ML estimates for materials that may not exist:

c-BN (001) contacted by Ti$_3$Cu$_4$ by ML-r²SCAN with HSE06 band edges (remark: this method failed a lab check) => φ$_{Bn}$ 3.10 eV
diamond (110) contacted by Mg$_5$Ga$_2$ by ML-r²SCAN with HSE06 band edges (remark: this method failed a lab check) => φ$_{Bn}$ 4.20 eV
SiGe (110) contacted by FePt by ML-r²SCAN with HSE06 band edges (remark: this method failed a lab check) => φ$_{Bn}$ 0.78 eV
H-terminated diamond (111) contacted by CoSn$_2$ by ML-r²SCAN with HSE06 band edges (remark: this method failed a lab check) => φ$_{Bn}$ 4.86 eV
CdZnTe$_2$ (001) contacted by NbB by ML-r²SCAN with HSE06 band edges (remark: this method failed a lab check) => φ$_{Bn}$ 0.89 eV
CdS (10-10) contacted by ErSb by ML-r²SCAN with HSE06 band edges (remark: this method failed a lab check; 4f levels left out) => φ$_{Bn}$ 0.01 eV
MgAg on 3C-SiC(110) by ML-r²SCAN with HSE06 band edges (remark: this method failed a lab check) => φ$_{Bn}$ 0.74 eV
Ti2Cu3 on β-Ga2O3(100) by ML-r²SCAN with HSE06 band edges (remark: this method failed a lab check) => φ$_{Bn}$ 0.13 eV